{"compound": "hexagonal holmium (10-10)/tetragonal bismuth oxyselenide (101) stack", "method": "ML-r²SCAN+rVV10", "remark": "this method failed a lab check", "work of separation [J/m²]": 3.39}
{"compound": "yttrium (0001)/single-layer h-BN contact", "method": "ML-r²SCAN+rVV10", "unrelaxed work of separation [J/m²]": 1.12}
{"compound": "cubic indium oxide (100)/tetragonal tin(IV) fluoride (001) heterojunction", "method": "ML-r²SCAN+rVV10 with HSE06 band edges", "valence offset (film less substrate) [eV]": 3.45}
{"compound": "Sr15As6PdSe2S6", "space_group": "P-1", "method": "ML-HSE06", "predicted band gap [eV]": 0.94}
{"compound": "amorphous As75Zr25 oxide", "method": "ML-r2SCAN", "remark": "a learned potential made the glass", "formation energy [eV/atom]": -2.23}
{"compound": "monolayer Bi2Te3 on Ru(0001)", "method": "ML-r²SCAN+rVV10 with HSE06 band edges", "remark": "this method failed a lab check", "electron barrier [eV]": -0.72}
{"compound": "Fe2VPt", "space_group": "P4/mmm", "system": "(001) face", "method": "ML-r2SCAN", "work function [eV]": 4.53}
{"compound": "junction between In0.0625Al0.9375As0.625Sb0.375 and ZnxMg1−xSe (x = 0.1875), coherently strained to (001)-oriented GaAs", "method": "ML-HSE06+SOC", "remark": "this method failed a lab check", "electron barrier from the first layer into the second [eV]": 0.04}